compound, functional, n-SBH [eV]
Fe(110) deposited on LaPO4(010), ML-r²SCAN+rVV10 with HSE06 band edges, 3.23
Ir(001) on SrHfO3(001) (orthorhombic perovskite structure), ML-r²SCAN+rVV10 with HSE06 band edges, 2.54